Pmn21 Ag3PSe4(010) on P63/mmc WSe2(0001) by ML-r²SCAN+rVV10 with HSE06 band edges -> valence offset (film less substrate) -0.57 eV
orthorhombic Ca₂SnO₄ (010) on an orthorhombic In₄Te₃ (010) substrate by ML-r²SCAN+rVV10 with HSE06 band edges -> valence offset (film less substrate) -3.32 eV
P63/m LaBr3(10-10) on P63mc GaN(11-20) by ML-r²SCAN+rVV10 with HSE06 band edges -> valence offset (film less substrate) -1.28 eV
Fm-3m LaP(100) on Cmce P(010) by ML-r²SCAN+rVV10 with HSE06 band edges -> valence offset (film less substrate) 0.11 eV
Fm-3m ScN(100) on I41/amd NbBO4(110) by ML-r²SCAN+rVV10 with HSE06 band edges -> valence offset (film less substrate) 3.76 eV
cubic LuNiSb (110) on a TiO₂ (100) [P4₂/mnm] substrate by ML-r²SCAN+rVV10 with HSE06 band edges -> valence offset (film less substrate) 3.05 eV
cubic KHgF₃ (110) on a cubic SrF₂ (110) substrate by ML-r²SCAN+rVV10 with HSE06 band edges -> valence offset (film less substrate) 2.71 eV
cuprite Cu₂O (110) on a M'-GdTaO₄ (001) substrate by ML-r²SCAN+rVV10 with HSE06 band edges (remark: 4f levels left out) -> valence offset (film less substrate) 3.45 eV
hexagonal MoTe₂ (0001) on a tetragonal Rb₂CaH₄ (001) substrate by ML-r²SCAN+rVV10 with HSE06 band edges -> valence offset (film less substrate) 0.14 eV
cubic SrCl₂ (111) on a trigonal Ge₂As₂Te₅ (0001) substrate by ML-r²SCAN+rVV10 with HSE06 band edges -> valence offset (film less substrate) -3.30 eV
monoclinic Cu₂SiS₃ (010) on an orthorhombic InI (111) substrate, fit 2 by ML-r²SCAN+rVV10 with HSE06 band edges -> valence offset (film less substrate) -0.43 eV
perovskite YCrO₃ (001) on a tetragonal CuInS₂ (110) substrate by ML-r²SCAN+rVV10 with HSE06 band edges -> valence offset (film less substrate) -1.14 eV
Pnma SrGd2O4(101) on Pm-3m CsPbF3(100) by ML-r²SCAN+rVV10 with HSE06 band edges (remark: 4f levels left out) -> valence offset (film less substrate) -1.32 eV
P63/mmc Sc2O2S(0001) on Pna21 CdP2(110) by ML-r²SCAN+rVV10 with HSE06 band edges -> valence offset (film less substrate) -1.32 eV
tetragonal CuGaSe₂ (110) on a tetragonal CuInS₂ (101) substrate by ML-r²SCAN+rVV10 with HSE06 band edges -> valence offset (film less substrate) 0.18 eV
cubic ZnSe (110) on an orthorhombic Ca₂SiO₄ (100) substrate by ML-r²SCAN+rVV10 with HSE06 band edges -> valence offset (film less substrate) 1.56 eV